Formula & Space group & System & Theory & Formation enthalpy [eV] \\
\hline
Pb$_{7}$S$_{8}$Sn & #225 & neutral sulfur vacancy, S-rich & ML-r2SCAN+rVV10 & 2.33 \\
Cl$_{6}$MgNiSr & #163 & neutral chlorine vacancy, Cl-rich & ML-r2SCAN+U & 3.87 \\
SbSn$_{3}$ & #115 & neutral tin vacancy, Sn-rich & ML-r2SCAN & 1.10 \\
Ga$_{2}$Ge$_{2}$Sr$_{3}$ & #147 & neutral germanium vacancy, Ge-rich & ML-r2SCAN & 2.15 \\